Calculated results with some random noise added

Formula; Symmetry; System; Functional; Remark; Result
BeO; P63mc; Hf atom at an interstitial site, q = +2, wurtzite; approximate HSE06; -; rate-limiting migration barrier (within the (0 0 1) plane) 1.64 eV
wurtzite GaN; -; nearest-neighbor pair of a Zn_Ga substitution and fluorine at a nitrogen site; approximate HSE06; -; binding energy of the complex formed via F_N(+2) + Zn_Ga(-1) → F_N–Zn_Ga(+1) 1.49 eV
hexagonal GeO2; -; Y on Ge's site; approximate HSE06; "Y_Ge can rearrange into a lower defect; the host may rearrange around Y_Ge(+1); the host may rearrange around Y_Ge(+2); a lower state of Y_Ge(+2) may be missing"; (+2/+1) level measured from the valence band maximum 0.43 eV
monoclinic HfO2; P21/c; F_O-Y_Hf pair; approximate HSE06; -; charge transition level (+1/0) below the conduction band minimum 5.69 eV